Values estimated by a neural network (not first-principles results).

SnO (001) [P4/nmm] with a DyNiSb (110) [F-43m] overlayer | ML-r2SCAN+rVV10 (remark: this method failed a lab check) | work of separation per unit area 0.9 J/m2
PaN (110) [Fm-3m] with a VTc (110) [Pm-3m] overlayer | ML-r2SCAN+rVV10 (remark: this method failed a lab check) | work of separation per unit area 3.7 J/m2
YNbO4 (22-1) [C2/c] with a ZrRh3 (111) [Pm-3m] overlayer | ML-r2SCAN+rVV10 (remark: this method failed a lab check) | work of separation per unit area 1.9 J/m2
4H SiC (11-20) with a Nb4AlC3 (0001) [P63/mmc] overlayer | ML-r2SCAN+rVV10 (remark: this method failed a lab check) | work of separation per unit area 4.2 J/m2